A fitted model's guesses (not calculations).

ML-r2SCAN+rVV10 with HSE06 band edges run on tetragonal InCd₂AgS₄ [I4̄2m, tetragonal], Au_Cd, at the chemical potential limit most favorable to the defect (remark: further charges may be stable) finished: defect formation energy at mid-gap = 0.97 eV
ML-r2SCAN with HSE06 band edges run on tetragonal CdLiFrTe₂ [I4̄m2, tetragonal], V_Fr, at the chemical potential limit most favorable to the defect (remark: further charges may be stable) finished: defect formation energy at mid-gap = 0.30 eV